crystal; symmetry; method; result
(110)-oriented orthorhombic RuSeS surface; Pmn21, orthorhombic; ML-r²SCAN; valence band maximum below the vacuum level 4.9 eV
La2InN; Cmcm; ML-HSE06; estimated band gap 0.0 eV